compound & space group & case & method & remark & result \\
\hline
intermetallic ScTaMn$_{3}$Zr & No. 198 & - & ML-r²SCAN, quasi-harmonic to first order & - & r²SCAN orientation-averaged coefficient of linear thermal expansion at room temperature 10.5 10⁻⁶/K \\
CoVTe4 & P2/m & - & ML-r²SCAN+rVV10 & - & ΔH$_{f}$ -0.28 eV atom⁻¹ \\
rubidium lithium uranium telluride (RbLiUTe$_{3}$) & No. 63 & - & ML-r²SCAN+rVV10 & - & estimated band-gap energy 0.54 eV \\
Sr2PdIn3 & P3m1 & (11-20) surface & ML-r2SCAN & - & surface energy γ 0.74 J m⁻² \\
Ga$_{2}$Ag$_{2}$TeS$_{3}$ & No. 5 & - & ML-r2SCAN & - & ε$_{∞}$ (r2SCAN) 7.13 \\
cesium thorium arsenide (CsTh$_{2}$As$_{3}$) & No. 164 & interstitial As & ML-HSE06 & further charges may be stable & ε(1+/0) − E$_{v}$ 0.70 eV \\
Fm-3m CaO(100) on Fm-3m NaCl(100) & - & - & ML-r²SCAN+rVV10 & this method failed a lab check & work of separation 0.36 J m⁻² \\
Cu3Mn2SbO6 & C2/m & - & ML-r²SCAN+U & - & CBM effective mass 0.52 m₀ \\